Machine-learning estimates for possibly hypothetical materials:

| crystal | space group | theory | remark | result |
|---|---|---|---|---|
| a-SiO$_2$-TiO$_2$-MgO-B$_2$O$_3$ (molar ratio 50:29.8:13.8:6.4) | - | ML-r2SCAN+rVV10 | a learned potential made the glass | average cation CN 4.3 |
| SrTb$_2$S$_4$ | Fd$\bar{3}$m | ML-r2SCAN and HSE06 | - | IR intensity summed over all modes 2961 km/mol |
| Mo5Si2 | C2 | ML-r²SCAN | - | universal anisotropy 0.12 |
| RbPbRhCl$_6$ | P$\bar{3}$1c | ML-r2SCAN+rVV10 | - | ΔE$_f$ with SOC -1.3 eV per atom |